Machine-learning estimates, not calculations

N on Ga's site next to O on N's site in wurtzite GaN was studied in ML-predicted HSE06 (remark: shallow levels aren't counted), where its +1/0 charge-state transition energy above the VBM equals 1.98 eV.
Ca on Al's site next to interstitial Li in α-Al2O3 [R-3c] was studied in ML-HSE06 (remark: shallow levels aren't counted), where its transition level above valence band (+1/0) equals 0.73 eV.